Estimates for ideal, clean interfaces

ML-predicted r²SCAN+rVV10 predicts that hexagonal Er(0001)/hexagonal Pd<sub>2</sub>Si(10-10) has a W<sub>sep</sub> of 3.84 J/m².
ML-predicted r²SCAN+rVV10 predicts that cubic LiTl(100)/cubic Rb<sub>2</sub>Se(111) (remark: this method failed a lab check: work of separation) has a W<sub>sep</sub> of 0.36 J/m².
ML-predicted r²SCAN+rVV10 gives hexagonal Be(0001)/cubic MgCu<sub>2</sub>(111) a W<sub>sep</sub> of 3.28 J/m².
ML-predicted r²SCAN+rVV10 predicts that Pm-3m Ca3PN(100) on Fm-3m Mg2Si(110) has a W<sub>sep</sub> of 1.22 J/m².
ML-predicted r²SCAN+rVV10 gives tetragonal CdAs<sub>2</sub>(100)/cubic CdTe(111)A a W<sub>sep</sub> of 0.76 J/m².
ML-predicted r²SCAN+rVV10 predicts that cubic La(100)/cubic GaAs(110) (remark: this method failed a lab check: work of separation) has a W<sub>sep</sub> of 2.13 J/m².
ML-predicted r²SCAN+rVV10 predicts that orthorhombic KAuO<sub>2</sub>(011)/trigonal MgBe<sub>2</sub>N<sub>2</sub>(0001) has a W<sub>sep</sub> of 0.86 J/m².
ML-predicted r²SCAN+rVV10 predicts that P21/c Co2Al9(101) on Fm-3m Au(100) has a W<sub>sep</sub> of 2.94 J/m².
ML-predicted r²SCAN+rVV10 gives Fm-3m Rh(111) on Fm-3m Ca(100) a W<sub>sep</sub> of 2.82 J/m².
ML-predicted r²SCAN+rVV10 predicts that tetragonal WSi<sub>2</sub>(110)/cubic YIr<sub>2</sub>(111) has a W<sub>sep</sub> of 3.93 J/m².
ML-predicted r²SCAN+rVV10 predicts that cubic Ta(110)/cubic HoMg(100) has a W<sub>sep</sub> of 2.94 J/m².
ML-predicted r²SCAN+rVV10 predicts that hexagonal NbN(10-10)/monoclinic Ba<sub>2</sub>Bi<sub>2</sub>O<sub>5</sub>(100) (remark: this method failed a lab check: work of separation) has a W<sub>sep</sub> of 1.17 J/m².